Estimates, from a fitted model

ML-estimated band gap [eV]
P0.6Zn0.4: 1.73
Pb0.94Ca0.06O: 2.37
CaGdH5: 2.86
Cs2Ag2SnS4: 2.79
Ba6BiAs3S12: 1.95
CeZn3As3: 0.33
Al0.2FeGa2.8 (P42/mnm, No. 136): 0.40
Li2SnHgSe4: 1.50
CsZr0.39W1.61O6: 3.51
LiNb3Sb4O12: 2.87
Pm2S3: 2.75
LaSb0.95Fe0.05Se2O: 0.85
RbNbMoO6: 3.23
GdErO3: 5.77
SrCu3Ti3.9Sn0.1S12: 0.34
SO2Cl2: 5.37
ZnSiSb2: 1.18
K2Cd0.31Mn5.69S7: 2.16
Fe3O7V: 1.82
ZrGe0.4Pt0.6O4: 2.87
TmEu3S6: 1.50
K0.8Li0.2HgP: 0.58
Ca2.97Ba0.03SiO: 0.87
BaS0.06Te1.94: 1.22
LaZnBrO2: 4.25
SeS2Br2: 2.12
CrGeH2O4: 3.28
NaTl(PS3)2: 2.60
PtP2S7: 1.66
NaLuSe2: 3.21
RbY2Ag3Se5 (Cmcm, No. 63): 1.84
K2Zn(SnTe3)2: 1.06